Machine-learning estimates, not calculations

bixbyite In2O3 (space group Ia-3), zinc replacing an indium atom next to a vacant indium site by estimated HSE06 => pair binding energy at total charge -1 0.5 eV
4H-SiC (space group P63mc), first-neighbour pair formed by Nb substituting for Si and the C_i defect by estimated HSE06 => binding energy, neutral complex from neutral partners 1.85 eV
HfSiO4 (space group I41/amd), As migration by the vacancy mechanism, zircon-type, on O's site, paired with a vacancy of O, charge +3 by estimated r2SCAN => energy barrier for diffusion (excluding formation) 2.64 eV
wurtzite AlN, 1NN complex of a vacant Al site with the Fe-on-Al substitution by ML-predicted HSE06 (remark: shallow levels aren't counted) => thermodynamic charge transition level (-1/-2) from the valence band 2.38 eV
cubic diamond (C), O on C's site next to interstitial Fe by surrogate HSE06 (remark: shallow levels aren't counted) => transition level for 0/-1 relative to the VBM 3.68 eV
zincite (ZnO), nearest-neighbor pair of a N_O substitution and a Ca atom occupying a Zn site by surrogate HSE06 => pair binding energy (Ca_Zn(0) + N_O(0) → Ca_Zn–N_O(0)) 0.08 eV
β-Ga2O3, Fe on the Ga sublattice immediately neighbouring Na at a site normally held by Ga by ML-HSE06 => binding energy of the neutral pair 0.47 eV
monoclinic HfO2, Cu-on-Hf substitution next to the Ti_Hf substitutional defect by surrogate HSE06 (remark: shallow levels aren't counted) => -2/-3 thermodynamic level (from VBM) 3.08 eV
hexagonal GaN, Sn on Ga's site next to interstitial Ni by surrogate HSE06 => binding energy (positive if they attract) (between neutral defects) 0.05 eV
m-ZrO2, complex of Lu substituting for Zr and W in place of one Zr atom by ML-predicted HSE06 => fixed-charge binding energy (q = 0) 0.33 eV
zinc-blende ZnSe, Ca on Zn's site next to F on Se's site by ML-predicted HSE06 (remark: shallow levels aren't counted) => transition level above valence band (+1/-1) 2.22 eV
bromellite (BeO), single Li atom replacing Be paired with P on the O sublattice at nearest-neighbour distance by ML-predicted HSE06 => binding energy with pair and constituents neutral 3.21 eV
A-La2O3, As on La's site next to Si on La's site by ML-estimated HSE06 => stabilization energy of the pair in As_La(-4) + Si_La(-1) → As_La–Si_La(-5) 0.68 eV
h-BN (space group P63/mmc), H atom at an interstitial site beside a Fe atom at an interstitial site by ML-estimated HSE06 (remark: shallow levels aren't counted) => +2/+1 charge-state transition energy above the VBM 0.36 eV
zinc-blende GaP (space group F-43m), Zr on Ga's site next to interstitial vanadium (V, which isn't a vacancy) by surrogate hybrid DFT (HSE06) => pairing energy (positive = bound) for Zr(Ga)⁺ + vanadiumᵢ⁰ → (Zr(Ga)-vanadiumᵢ)⁺ 0.59 eV
HfZrO4 (space group Pc), Mg substituting for Hf in the first coordination shell of Ti on the Zr sublattice, an ordered alloy by surrogate HSE06 (remark: shallow levels aren't counted) => E(+2/+1) − E_VBM 0.42 eV
quartz (SiO2) (space group P3221), P on Si's site next to S on O's site by surrogate HSE06 (remark: shallow levels aren't counted) => transition level above valence band (+2/+1) 0.02 eV
InGaZnO4 (space group P2/m), Nb in place of one Ga atom paired with a Cr_i interstitial, an ordered alloy by ML-HSE06 => binding energy (positive if they attract) (Nb_Ga(+2) + Cr_i(+3) → Nb_Ga–Cr_i(+5)) -1.52 eV
bixbyite Y2O3, single Si atom replacing O and Mg substituting for Y side by side by surrogate HSE06 => energy lowering upon pairing, Mg_Y(-1) + Si_O(+6) → Mg_Y–Si_O(+5) 3.22 eV
MgO (space group Fm-3m), Cu_i defect as a nearest neighbour of a single Ga atom replacing Mg by ML-HSE06 (remark: shallow levels aren't counted) => transition level below conduction band (+2/0) 1.61 eV
rutile TiO2, first-neighbour pair formed by the Sr_Ti substitutional defect and Ga at a site normally held by Ti by surrogate HSE06 => binding energy (positive if they attract) (Ga_Ti(-1) + Sr_Ti(0) → Ga_Ti–Sr_Ti(-1)) 0.54 eV
YF3 (space group Pnma), I interstitial in charge state +3, orthorhombic by ML-estimated r2SCAN => kinetic barrier to long-range diffusion 1.67 eV
2H-MoS2 (space group P63/mmc), Zr_Mo-H_i pair by ML-HSE06 => binding energy for all-neutral constituents 2.04 eV
rhombohedral LaAlO3, Be-on-Al substitution in the first coordination shell of the V_La defect by estimated HSE06 (remark: shallow levels aren't counted) => transition level above valence band (-2/-3) 1.38 eV
zinc-blende ZnS (space group F-43m), manganese substituting for zinc paired with a Sn_Zn substitution by surrogate HSE06 (remark: shallow levels aren't counted) => location of ε(+1/0) above the valence band edge 2.13 eV
zinc-blende SiGe, one Pd atom in place of a host Ge atom directly beside an interstitial Li atom, an ordered alloy by surrogate HSE06 (remark: shallow levels aren't counted) => 0/-1 charge-state transition energy above the VBM 0.65 eV
α-Al2O3, substitutional Mo on the Al site adjacent to Ga substituting for Al by surrogate HSE06 => binding energy of the +1 complex 0 eV
LiTaO3, Pd in interstitial configuration carrying total charge 0, rhombohedral by ML-estimated HSE06 => migration energy 0.8 eV
α-SnO (space group P4/nmm), complex of Na on the Sn site and interstitial Cr by estimated HSE06 (remark: shallow levels aren't counted) => thermodynamic charge transition level (+2/+1) from the valence band 0.43 eV
YOF, Ta interstitial [+5], rhombohedral by surrogate HSE06 => diffusion barrier 2.54 eV
zinc-blende AlAs, N_int [-3] by surrogate r2SCAN => activation energy for migration 1.77 eV
Si-I, nearest-neighbor pair of interstitial H and a Cl interstitial by surrogate HSE06 => binding energy of the neutral pair 2.15 eV